# Surrogate-model predictions for materials that may not exist

| Compound | Symmetry | Method | Predicted Eg [eV] |
|---|---|---|---|
| KSc3O5 | Cmcm | ML-HSE06 | 5.1 |